Surrogate-model predictions

ML-predicted HSE predicts that Re on Hf's site next to interstitial F in monoclinic HfO2 [P21/c] (remark: shallow levels aren't counted) has a (-/0) level relative to the valence band maximum of 3.92 eV.